However they are worded, all statements below give machine-learned estimates of the named method's results, not calculations or measurements. Some random noise has been added.

The surrogate r2SCAN+rVV10 functional places the relaxed separation energy per unit area for the Ni(001)/corundum-type Al2O3(11-20) boundary decorated with C impurities at 1.3e15 cm⁻² (remark: this method failed a lab check: a work of adhesion's change between two substrates) at about 0.51 J/m².
The surrogate r2SCAN result for the relaxed adhesion energy (work per area to split the interface, minimized over which surface keeps the impurity) of Pd(111) bonded to MoC(10-10) (tungsten carbide structure) with C at a coverage of 1/2 ML in between (remark: not checked against measurements) is about 2.7 J/m2.
The table lists the surrogate r2SCAN impurity-modified work of separation for the interface between Au(111) and Ta-ended ε-Fe2N-type Ta2N(0001) containing a sheet density of 1.3e15 Zr atoms per cm² (remark: not checked against measurements) as 3.1 J/m2.
In this work, the relaxed adhesion energy (work per area to split the interface, minimized over which surface keeps the impurity) for Ta(110) in contact with M′-fergusonite-type YTaO4(010) across an interface containing P at a dose of 4.7e14 cm^-2 (remark: this method failed a lab check: a work of adhesion's change between two substrates) at the surrogate r2SCAN+rVV10 level is 0.6 J/m².
For the work of adhesion (energy per area to part the interface into relaxed surfaces, leaving the impurity where the energy is lower) of AgMg(110) on fluorite-type CoSi2(111) with 1.1e15 B atoms per square centimetre between them (remark: not checked against measurements), surrogate r2SCAN yields 1.8 J/m2.
Within the surrogate r2SCAN approximation, the interfacial work of separation (both surfaces relaxed, impurity retained by the one that binds it more strongly) for LaAlO3(11-20) (rhombohedral perovskite structure) covered first with P at 10.7 atoms per nm² and then with K(110) (remark: not checked against measurements) takes the value 0.07 J/m2.
When O-ended delafossite-type PdCoO2(0001) covered first with 4.9e14 Zr atoms per square centimetre and then with Rh(001) (remark: this method has passed no lab check, and failed one on pairs that react) is treated with surrogate r2SCAN+rVV10, the work of adhesion (energy per area to part the interface into relaxed surfaces, leaving the impurity where the energy is lower) is about 4.87 J/m2.
The surrogate r2SCAN+rVV10 result for the relaxed adhesion energy (work per area to split the interface, minimized over which surface keeps the impurity) of the interface between Cu(111) and IrO2(101) (rutile structure) containing 8.2e14 N atoms per square centimetre (remark: this method has passed no lab check, and failed one on pairs that react) is 1.3 J/m².
The surrogate r2SCAN+rVV10 functional places the relaxed film-substrate work of separation for the interface between Ag(111) and Co2Si-type Ni2Si(210) containing 1.2e15 O atoms per square centimetre (remark: this method has passed no lab check, and failed one on pairs that react) at 1.38 J/m².
For the Ni(001)-on-SrO-ended cubic perovskite-type SrTiO3(001) interface carrying Mg at 0.69 monolayer coverage (remark: not checked against measurements), surrogate r2SCAN gives the relaxed work of adhesion as 0.4 J/m2.
Surrogate r2SCAN film-substrate work of separation (including relaxation, with the impurity remaining on the surface where it is more stable) for rock salt-type NbN(001) coated with Re(0001), with S at 0.40 monolayer coverage at the boundary (remark: not checked against measurements): 0.50 J/m².
In the case of a film of V(110) on HfC(110) (rock salt structure) with 5.5 atoms/nm² of S at the interface (remark: this method has passed no lab check, and failed one on pairs that react), the work of separation (relaxed separated slabs minus the joined interface, per unit area, with the impurity on its preferred side) from surrogate r2SCAN+rVV10 is 3.8 J/m².
Going by surrogate r2SCAN, the relaxed interfacial work of separation for the Bi(0001)/rock salt-type MgO(001) stack with Zr impurities at 5.7e14 cm⁻² between the layers (remark: not checked against measurements) should be 0.1 J/m2.
Surrogate r2SCAN+rVV10 puts the relaxed separation work (lower of the values for leaving the impurity on the film or on the substrate) for delafossite-type PtCoO2(01-12) covered first with Cl at a dose of 7.2e14 cm^-2 and then with Ni(111) (remark: this method has passed no lab check, and failed one on pairs that react) at 0.55 J/m2.
